# Learned estimates of DFT results for known or invented materials

Crystal & Symmetry & Method & Mean acoustic wave velocity [km s⁻¹] \\
\hline
Sc$_{2}$MgGe$_{4}$O$_{12}$ & P$\bar{1}$, no. 2 & ML-r2SCAN & 4.1 \\
Sr$_{8}$SnGeTe$_{10}$ & Pma2, no. 28 & ML-r2SCAN+rVV10 & 2.3 \\
KRbNa$_{4}$Np$_{2}$O$_{10}$ & P$\bar{1}$, no. 2 & ML-r2SCAN & 2.5 \\
Sr$_{3}$AcSb$_{2}$N & Immm, no. 71 & ML-r2SCAN+rVV10 & 2.6 \\
Hf$_{4}$MnSn$_{4}$Pd$_{4}$ & C2/m, no. 12 & ML-r2SCAN & 2.5 \\
PdGe3Sb2 & P1 & ML-r2SCAN & 2.8 \\
Ti$_{2}$RuO$_{6}$ & P4$_{2}$/mnm, no. 136 & ML-r2SCAN & 5.1 \\
Tm$_{2}$RuZn & P4/mmm, no. 123 & ML-r2SCAN & 2.3 \\
BaCd$_{3}$GePdO$_{4}$ & P3, no. 143 & ML-r2SCAN & 2.2 \\
La$_{3}$Zn$_{2}$SiRh$_{3}$ & Pnma, no. 62 & ML-r2SCAN & 2.0 \\
Ba$_{3}$Na$_{7}$Ge$_{8}$N$_{7}$O$_{12}$ & P$\bar{1}$, no. 2 & ML-r2SCAN & 3.2 \\
SiP$_{3}$RuRh & Cc, no. 9 & ML-r2SCAN & 4.8 \\
SrCa7 & Fm-3m & ML-r2SCAN & 2.5 \\
ScMg & Cmcm & ML-r2SCAN & 3.7 \\
LiIn$_{6}$Ga$_{3}$Pd$_{2}$SeN$_{3}$ & P3m1, no. 156 & ML-r2SCAN & 2.5 \\
Gd$_{4}$Ag$_{4}$Sn$_{3}$Ge & P6$_{3}$mc, no. 186 & ML-r2SCAN & 2.4 \\